Estimated by a model fitted to DFT

3C-SiC, oxygen atom at an interstitial site beside a Ge_Si substitution; ML-estimated HSE06; binding energy (positive if they attract) (between neutral defects) -0.14 eV
monoclinic HfO2 [P21/c], As on O's site next to Mo on Hf's site; ML-estimated HSE06; binding energy (positive if they attract) (As_O(+3) + Mo_Hf(+2) → As_O–Mo_Hf(+5)) -0.78 eV
wurtzite AlN, Mo atom occupying an Al site paired with a vacant N site; ML-predicted HSE06; equilibrium binding energy at the valence band's top -2.78 eV